Estimates for ideal, clean interfaces

When MnS(100) (Fm-3m) covered by Mo5Si3(110) (I4/mcm) is calculated with ML-r2SCAN+rVV10 (remark: this method failed a lab check: work of separation), the work of separation is 1.7 J/m².